{"compound": "CuMg14NiO16", "space_group": "C2/m", "method": "ML-HSE06", "predicted electronic band gap [eV]": 3.28}
{"compound": "BRuTa", "space_group": "#55", "method": "ML-r2SCAN", "bulk modulus B [GPa]": 309}